# Surrogate-model predictions for real and hypothetical materials (not simulated directly)

When Ba6CeO8 (P1) is calculated with ML-r²SCAN, the electron density of states mass is 20.2 m_e.

We ran ML-r²SCAN on Na2PdBr4 (P4/ncc) and found that its electron density of states mass is 1.97 m_e.

We ran ML-r2SCAN+U on NaNi2Co3O12 (P-1) and found that its electron density of states mass is 9.2 m_e.

We ran ML-r²SCAN on AlP3O9 (Pnma) and found that its electron density of states mass is 0.55 m_e.